Predictions of a model fitted to DFT for real and hypothetical materials:

formula; space group; functional; result
orthorhombic YF3(010)/orthorhombic CaSnO3(001), lattice match 4; -; ML-r²SCAN+rVV10; interface dipole potential 0.52 eV
MgB5O7F3; Cmc21; ML-r²SCAN; total IR intensity 13197 km/mol